Estimated by a model fitted to DFT

compound & theory & work of separation [J/m²] \\
\hline
orthorhombic SrSn(111)/cubic HfC(100) interface & ML-predicted r2SCAN+rVV10 & 1.29 \\